Learned estimates of DFT results for materials that may not exist.

We ran ML-DFT-r2SCAN on Ga2Ge2S7 [Cmc21] and found that its magnetization M is 0.00 μB/atom.
When ordered Ba<sub>0.5</sub>Ca<sub>0.5</sub>MnO<sub>3</sub> [Fm-3m] is calculated with ML-r2SCAN+U, the magnetization M is 0.00 μB/atom.
When Sc<sub>4</sub>SnS<sub>2</sub> [Cmcm] is calculated with ML-DFT-r2SCAN, the magnetization M is 0.00 μB/atom.
When ThTi<sub>2</sub>Cr<sub>4</sub>O<sub>12</sub> [P6<sub>3</sub>/mmc] is calculated with ML-DFT-r2SCAN, the magnetization M is 0.00 μB/atom.